* In2Pb7CP18 (R-3): ML-HSE06 estimated energy gap 0.5 eV
* V3CrGa2C2 (P3m1), (10-11) surface: ML-r2SCAN γ_surf 2.2 J/m²
* HfC(110) with a CuPd(110) overlayer: ML-r²SCAN+rVV10 (remark: this method failed a lab check) work of separation (WoS) 4.0 J/m²
* largely disordered Co3Ir on amorphous ZrO2: ML-r2SCAN (remark: a learned potential made the glass; this method failed a lab check) effective workfunction Φ_eff 4.6 eV